{"compound": "La2PoTeF2", "space_group": "C2", "method": "ML-r2SCAN", "energy spacing of the two uppermost valence bands [eV]": 0.066}
{"compound": "Sr2AgAuO4", "space_group": "C2/m, no. 12", "method": "ML-r2SCAN", "energy spacing of the two uppermost valence bands [eV]": 0.435}
{"compound": "BeCu2As2Se6", "space_group": "P-1, no. 2", "method": "ML-r2SCAN+rVV10", "energy spacing of the two uppermost valence bands [eV]": 0.175}
{"compound": "Cd2Si4Ag4Se5SO4", "space_group": "P-1, no. 2", "method": "ML-r2SCAN", "energy spacing of the two uppermost valence bands [eV]": 0.213}
{"compound": "Sr5SnBr12", "space_group": "P3m1, no. 156", "method": "ML-r2SCAN+rVV10", "energy spacing of the two uppermost valence bands [eV]": 1.106}
{"compound": "C2H8N4O4Se", "space_group": "P-1, no. 2", "method": "ML-r2SCAN+rVV10", "energy spacing of the two uppermost valence bands [eV]": 0.029}
{"compound": "AsP3O9", "space_group": "Cc, no. 9", "method": "ML-r2SCAN", "energy spacing of the two uppermost valence bands [eV]": 0.004}
{"compound": "C5H13LiN2O9P2", "space_group": "P-1, no. 2", "method": "ML-r2SCAN+rVV10", "energy spacing of the two uppermost valence bands [eV]": 0.015}
{"compound": "Mg3Te2S", "space_group": "P3m1, no. 156", "method": "ML-r2SCAN+rVV10", "energy spacing of the two uppermost valence bands [eV]": 0.000}
{"compound": "HgGa2Se3S", "space_group": "P1, no. 1", "method": "ML-r2SCAN", "energy spacing of the two uppermost valence bands [eV]": 0.014}
{"compound": "BaSnP2", "space_group": "C2/c", "method": "ML-r2SCAN", "energy spacing of the two uppermost valence bands [eV]": 0.002}
{"compound": "Fr6K4SiAs12SeS12", "space_group": "P1", "method": "ML-r2SCAN+rVV10", "energy spacing of the two uppermost valence bands [eV]": 0.038}
{"compound": "BiTeF", "space_group": "Pm", "method": "ML-r2SCAN+rVV10", "energy spacing of the two uppermost valence bands [eV]": 0.688}
{"compound": "Ba3SrTa2O9", "space_group": "Pnma, no. 62", "method": "ML-r2SCAN", "energy spacing of the two uppermost valence bands [eV]": 0.000}
{"compound": "CsNaTiN6O18", "space_group": "P21", "method": "ML-r2SCAN", "energy spacing of the two uppermost valence bands [eV]": 0.000}
{"compound": "MgH4C4O6", "space_group": "I222, no. 23", "method": "ML-r2SCAN", "energy spacing of the two uppermost valence bands [eV]": 0.018}
{"compound": "C5H11NO2S", "space_group": "C2/c", "method": "ML-r2SCAN", "energy spacing of the two uppermost valence bands [eV]": 0.005}
{"compound": "CoPSe", "space_group": "P21/c", "method": "ML-r2SCAN", "energy spacing of the two uppermost valence bands [eV]": 0.501}
{"compound": "IrSe3Cl8", "space_group": "P-1, no. 2", "method": "ML-r2SCAN+rVV10", "energy spacing of the two uppermost valence bands [eV]": 0.080}
{"compound": "BaLaAgSe3", "space_group": "Cmcm, no. 63", "method": "ML-r2SCAN+rVV10", "energy spacing of the two uppermost valence bands [eV]": 0.003}
{"compound": "Pb2SbO2(PoO3)2Cl", "space_group": "P21", "method": "ML-r2SCAN", "energy spacing of the two uppermost valence bands [eV]": 0.007}
{"compound": "C2H6RbO3PSe", "space_group": "P21/c", "method": "ML-r2SCAN+rVV10", "energy spacing of the two uppermost valence bands [eV]": 0.000}
{"compound": "K2C2", "space_group": "I41/acd", "method": "ML-r2SCAN", "energy spacing of the two uppermost valence bands [eV]": 0.007}
{"compound": "Si3H5N3O2", "space_group": "Pna21, no. 33", "method": "ML-r2SCAN+rVV10", "energy spacing of the two uppermost valence bands [eV]": 0.002}